Estimates from a network trained on simulations for known or invented materials (not calculations):

Task: estimate the ML-DFT-r2SCAN result for monoclinic AlGa7N8 (Cm).
Answer: orientation-averaged linear expansion coefficient α(300 K) 3.7 ppm/°C

Task: estimate the ML-r²SCAN+rVV10 result for amorphous B–H (41 at.% B and 59 at.% H, density 1.738 g/cm³) (remark: a learned potential made the glass).
Answer: tensile modulus 110 GPa

Q: What does ML-DFT-r2SCAN give for Zr as a dilute alloying solute in bcc Cu?
A: The enthalpy of dissolution of the solute from its elemental form is 0.82 eV.

Task: estimate the ML-DFT-r2SCAN result for BaSr6V4O17 (P-3m1).
Answer: static dielectric constant 16.0

Q: What does ML-DFT-r2SCAN give for triclinic RbLiCuSi4O10(01-1) (P-1)?
A: The ionization energy is 5.48 eV.

Q: What does ML-r²SCAN+rVV10 with HSE06 band edges give for the Pb(111)/Al2SiO5(101) (andalusite type) interface?
A: The n-type barrier height is 2.49 eV.

Q: What does ML-DFT-r2SCAN give for tetragonal SnSiC2(101) (I-42d)?
A: The ionization energy is 4.82 eV.

Q: What does ML-r²SCAN+rVV10 give for orthorhombic Bi2Sb (Pbam)?
A: The plasma energy is 3.16 eV.